A fitted model's guesses for possibly hypothetical materials (not calculations).

ML-HSE06 gives Fᵢ in (NH₄)₂NbOF₅ (C2/c) (remark: further charges may be stable) a transition level above valence band (+1/0) of 1.98 eV. ML-HSE06 gives Mg on S's site in Mg2CdS3 (Cc) (remark: further charges may be stable) a transition level above valence band (+1/0) of 2.67 eV.